Machine-learning estimates (not calculations).

ML-r²SCAN run on Y2Mn2Fe10SnPd (space group I4/mmm) finished: energy of formation = -0.06 eV per atom